# Output of a DFT surrogate for known or invented materials

Within ML-r²SCAN, TaNb₁₂Sr₃(111) in Pmmm is found to have a surface energy per unit area of 1.3 J/m². Within ML-r2SCAN+rVV10, TeO₂(210) in Pnma is found to have a surface energy per unit area of 0.5 J/m². Within ML-r2SCAN+rVV10, Ca₃YTi₄S₁₂(010) in Pm is found to have a surface energy per unit area of 0.8 J/m². Within ML-r²SCAN, the (001) surface of Ag4Mg2F9 in C2/c is found to have a surface energy per unit area of 0.5 J/m². PdGe(601̄) in C2/m was studied in ML-r²SCAN, where its surface energy per unit area equals 1.0 J/m². K₃LaTe₃(121) in Pnma was studied in ML-r2SCAN+rVV10, where its surface energy per unit area equals 0.4 J/m². The (110) surface of Sn32TeSe7S24 in Pm-3m was studied in ML-r²SCAN, where its surface energy per unit area equals 0.2 J/m². KTlBa₂I₆(011) in Cmce was studied in ML-r2SCAN+rVV10, where its surface energy per unit area equals 0.2 J/m².